Estimated by a model fitted to DFT

Compound  Theory  Work of separation per unit area [J m-2]
AlF₃(112̄0) grown on Ba₃MgNb₂O₉(112̄0)  surrogate r2SCAN+rVV10  1.95